Estimates for ideal, clean interfaces

Formula; Method; Remark; Work of separation [J m⁻²]
P63/mmc Re(10-10) on Pnma PtSi(011); ML-predicted r2SCAN+rVV10; -; 3.68
Ce(001) on VC(001) (rock salt structure); ML-predicted r2SCAN+rVV10; this method has passed no lab check, and failed one on pairs that react; 2.75
Zn (0001) deposited on In₂O₃ (0001) (corundum structure); ML-predicted r2SCAN+rVV10; this method failed a lab check: a work of adhesion's change between two substrates; 1.27
Pt (001) deposited on HfO₂ (110) (polar orthorhombic hafnia structure); ML-predicted r2SCAN+rVV10; this method failed a lab check: a work of adhesion's change between two substrates; 1.79
Pnma CoB(210) on Fd-3m MgIn2S4(100); ML-predicted r2SCAN+rVV10; this method failed a lab check: work of separation; 1.28
ScTaO₄ (010)/tetragonal HfO₂ (100); ML-predicted r2SCAN+rVV10; -; 1.92
In (001)/YNiSb (100); ML-predicted r2SCAN+rVV10; this method failed a lab check: work of separation; 1.67
Y (0001) deposited on PbO (001) (litharge type); ML-predicted r2SCAN+rVV10; this method failed a lab check: a work of adhesion's change between two substrates; 0.73
hexagonal ZnS (0001)A/ZrMo₂O₈ (20-1); ML-predicted r2SCAN+rVV10; -; 1.27
cubic GaN (110)/PbS (100); ML-predicted r2SCAN+rVV10; -; 0.85
rhombohedral Al₂O₃ (11-23)/Si (110); ML-predicted r2SCAN+rVV10; -; 1.21
Cu₂SnTe₃ (010)/Sr₂SnS₄ (100); ML-predicted r2SCAN+rVV10; this method failed a lab check: work of separation; 0.48
AlAs (100)/tetragonal PbTiO₃ (100); ML-predicted r2SCAN+rVV10; -; 1.78
HfO₂ (001) [Pbca]/Ba₂ZrS₄ (001); ML-predicted r2SCAN+rVV10; -; 0.87
Pt₃Si (110)/MgB₉N (0001); ML-predicted r2SCAN+rVV10; this method failed a lab check: work of separation; 3.98
α-W (110)/CaAgP (10-10); ML-predicted r2SCAN+rVV10; this method failed a lab check: work of separation; 3.3